Surrogate-model predictions

When a complex of the silicon vacancy and a vanadium-on-carbon substitution in 4H-silicon carbide is calculated with ML-predicted HSE06 hybrid DFT (remark: shallow levels aren't counted), the (0/1−) defect level below the bottom of the conduction band is 1.58 eV.

We ran surrogate HSE06 on the first-neighbour pair formed by Be substituting for Hf and La substituting for Hf in baddeleyite-type HfO2 (remark: shallow levels aren't counted) and found that its +2/+1 charge-state transition energy above the VBM is 0.16 eV.